Estimated by a model fitted to DFT

ML-r2SCAN+rVV10 run on SrZrO3 (110) (Pm-3m) on Sr3SiO (100) (Pnma) finished: work per unit area to separate the interface into two free surfaces = 0.75 J/m²
ML-r2SCAN+rVV10 run on Fm-3m Pt(110) on I4/m Nb5Te4(110) finished: work per unit area to separate the interface into two free surfaces = 2.48 J/m²
ML-r2SCAN+rVV10 run on BaTe (100) (Fm-3m) on Na2HgO2 (001) (I4/mmm) finished: work per unit area to separate the interface into two free surfaces = 0.49 J/m²
ML-r2SCAN+rVV10 run on LaCu2 (0001) (P6/mmm) on TiGe2 (010) (Fddd) finished: work per unit area to separate the interface into two free surfaces = 2.52 J/m²
ML-r2SCAN+rVV10 run on Fddd Ag2SeO4(011) on R-3m CuAlO2(01-12) finished: work per unit area to separate the interface into two free surfaces = 1.13 J/m²
ML-r2SCAN+rVV10 run on Cd (10-10) (P63/mmc) on Mo2C (010) (Pbcn) finished: work per unit area to separate the interface into two free surfaces = 2.42 J/m²
ML-r2SCAN+rVV10 run on Cr (110) on a scheelite-structured CaWO4 (001) substrate (remark: this method failed a lab check: a work of adhesion's change between two substrates) finished: reversible work per unit area to separate the interface into two free surfaces = 1.73 J/m²
ML-r2SCAN+rVV10 run on AlB2 (0001) (P6/mmm) on MgI2 (0001) (P-3m1) (remark: this method failed a lab check: work of separation) finished: work per unit area to separate the interface into two free surfaces = 0.3 J/m²
ML-r2SCAN+rVV10 run on Pbcn W2C(101) on I4/mmm MoSi2(101) finished: work per unit area to separate the interface into two free surfaces = 3.99 J/m²
ML-r2SCAN+rVV10 run on Bi2Ir2O7 (100) (Fd-3m) on Cu6Sn5 (001) (C2/c) finished: work per unit area to separate the interface into two free surfaces = 1.55 J/m²
ML-r2SCAN+rVV10 run on InS (010) (Pnnm) on TlBiS2 (10-14) (R-3m) finished: work per unit area to separate the interface into two free surfaces = 1.11 J/m²
ML-r2SCAN+rVV10 run on IrGe (001) (Pnma) on InBi (001) (P4/nmm) finished: work per unit area to separate the interface into two free surfaces = 1.39 J/m²
ML-r2SCAN+rVV10 run on ZrC (100) (Fm-3m) on Ta2B (101) (I4/mcm) finished: work per unit area to separate the interface into two free surfaces = 3.32 J/m²
ML-r2SCAN+rVV10 run on Pnma NiGe(001) on P42/mnm TiO2(100) (remark: this method failed a lab check: work of separation) finished: work per unit area to separate the interface into two free surfaces = 0.79 J/m²
ML-r2SCAN+rVV10 run on AlTi4N3 (0001) (P63/mmc) on BaNbO3 (111) (Pm-3m) finished: work per unit area to separate the interface into two free surfaces = 2.89 J/m²
ML-r2SCAN+rVV10 run on FePd (001) (P4/mmm) on Ti8C5 (01-12) (R-3m) finished: work per unit area to separate the interface into two free surfaces = 4.3 J/m²
ML-r2SCAN+rVV10 run on Ni (100) (Fm-3m) on PbS (100) (Fm-3m) (remark: this method failed a lab check: work of separation) finished: work per unit area to separate the interface into two free surfaces = 2.03 J/m²
ML-r2SCAN+rVV10 run on C2/m Nb2Se(100) on Pm-3m CsAu(110) (remark: this method failed a lab check: work of separation) finished: work per unit area to separate the interface into two free surfaces = 0.85 J/m²
ML-r2SCAN+rVV10 run on Mo3Ge (110) (Pm-3n) on GeO2 (01-11) (P3121) (remark: this method failed a lab check: work of separation) finished: work per unit area to separate the interface into two free surfaces = 3.08 J/m²
ML-r2SCAN+rVV10 run on Nb3Sn (111) (Pm-3n) on CaO2H2 (0001) (P-3m1) (remark: this method failed a lab check: work of separation) finished: work per unit area to separate the interface into two free surfaces = 0.91 J/m²
ML-r2SCAN+rVV10 run on LuRh2 (100) (Fd-3m) on SrCO3 (101) (Pnma) (remark: this method failed a lab check: work of separation) finished: work per unit area to separate the interface into two free surfaces = 1.37 J/m²
ML-r2SCAN+rVV10 run on NiSi (111) (Pnma) on MnF2 (101) (P42/mnm) (remark: this method failed a lab check: work of separation) finished: work per unit area to separate the interface into two free surfaces = 0.9 J/m²
ML-r2SCAN+rVV10 run on HfN (100) (Fm-3m) on Ba4Sb2O (001) (I4/mmm) (remark: this method failed a lab check: work of separation) finished: work per unit area to separate the interface into two free surfaces = 0.78 J/m²
ML-r2SCAN+rVV10 run on Ta2Ni (101) (I4/mcm) on HfC (100) (Fm-3m) finished: work per unit area to separate the interface into two free surfaces = 3.46 J/m²
ML-r2SCAN+rVV10 run on CoGa3 (001) (P42/mnm) on NbC (100) (Fm-3m) finished: work per unit area to separate the interface into two free surfaces = 2.3 J/m²
ML-r2SCAN+rVV10 run on TaSb2 (001) (C2/m) on AlN (11-20) (P63mc) (remark: this method failed a lab check: work of separation) finished: work per unit area to separate the interface into two free surfaces = 1.86 J/m²
ML-r2SCAN+rVV10 run on P63/mmc Na3As(0001) on P6322 BaAl2O4(0001) finished: work per unit area to separate the interface into two free surfaces = 2.13 J/m²
ML-r2SCAN+rVV10 run on P21212 Pd7Se4(110) on R-3m AgScO2(0001) (remark: this method failed a lab check: work of separation) finished: work per unit area to separate the interface into two free surfaces = 1.84 J/m²
ML-r2SCAN+rVV10 run on V (100) (Im-3m) on Cu2ZnGeS4 (110) (I-42m) (remark: this method failed a lab check: work of separation) finished: work per unit area to separate the interface into two free surfaces = 2.97 J/m²
ML-r2SCAN+rVV10 run on Fm-3m YP(100) on P-3m1 Pr2O2Se(01-11) (remark: this method failed a lab check: work of separation) finished: work per unit area to separate the interface into two free surfaces = 1.14 J/m²
ML-r2SCAN+rVV10 run on Pd4Se (001) (P-421c) on CoPt (001) (P4/mmm) finished: work per unit area to separate the interface into two free surfaces = 3.91 J/m²
ML-r2SCAN+rVV10 run on Pt2Si (101) (I4/mmm) on Pt3Ge2 (100) (Pnma) finished: work per unit area to separate the interface into two free surfaces = 3.17 J/m²